Output of a DFT surrogate (not first-principles results).

[ML-r²SCAN] orthorhombic EuRu2CP [Cmcm, no. 63]: bulk modulus K = 170 GPa
[ML-r²SCAN] orthorhombic Sr3MnNb3CrNO7 [Pmc21, no. 26]: bulk modulus K = 156 GPa
[ML-r2SCAN+rVV10] orthorhombic BaLuCuSe3 [Pnma, no. 62]: bulk modulus K = 55 GPa
[ML-r2SCAN+U] cubic CaIn8Hg3O16 [Fd-3m, no. 227]: bulk modulus K = 141 GPa